Estimates from a network trained on simulations for known or invented materials.

formula  symmetry  case  functional  remark  result
GeSb₂Te₄(0001) [R3̄m]/GaSe(0001) [P6₃/mmc] heterostructure  -  -  ML-r²SCAN+rVV10 with HSE06 band edges  -  valence offset (film less substrate) 0.82 eV
Cu3In2GaSe6  C2  Sb on Se's site  ML-DD-RSH-CAM  further charges may be stable  transition level above valence band (0/-1) 0.75 eV
TbCuAl₂  Cmcm  -  ML-r2SCAN  -  shear modulus 60 GPa
TiSi₂(111) [Fddd]/PbF₂(111) [Fm3̄m], lattice match 3  -  -  ML-r²SCAN+rVV10 with HSE06 band edges  this method failed a lab check  electron barrier 1.92 eV
LaIr₂Si₂N (110)  I4/mmm  -  ML-r2SCAN  -  work function 3.82 eV
TaTi2Mn3C3  F-43m  (110) surface  ML-r2SCAN  -  work function 4.02 eV
Mg₃HgSe₄  I4̄2m  -  ML-r2SCAN  -  bulk modulus 49.9 GPa
Hf  P63/mmc  dilute Bi solute  ML-r2SCAN  -  heat of solution from its element -0.21 eV
Zr₃SnO₈ (110)  P4̄3m  -  ML-r²SCAN+rVV10  -  surface energy 1.91 J/m²
Ca₆Gd₂Al₄O₁₅  C2  -  ML-r²SCANh  -  static permittivity 16.6
amorphous As₉Se₈₁Te₁₀  -  -  an ML model of a learned potential  -  density 4.33 g/cm³
Ag2SeBr4  I4/m  -  ML-r²SCAN+rVV10  -  energy of formation -0.27 eV per atom